ML-r2SCAN gives the (11-20) facet of ZnGaAsS (#160) an ionization potential of 5.53 eV. ML-r2SCAN predicts that the (10-11) facet of Cs2KNp3O12 (#166) has an ionization potential of 5.37 eV.